Surrogate-model predictions

HfO$_2$ (P2$_1$/c), migration of the bromine interstitial, monoclinic, triply positive; surrogate HSE06; migration barrier 2.36 eV
SiC (P63mc), Cl migration by the vacancy mechanism, 4H, on Si's site, paired with a vacancy of Si, charge +1; ML-estimated r2SCAN; migration barrier 5.41 eV
sapphire (Al$_2$O$_3$), Se$_{O}$–Hf$_{Al}$ center; ML-predicted HSE06 (remark: shallow levels aren't counted); (+2/+1) CTL above the VBM 1.44 eV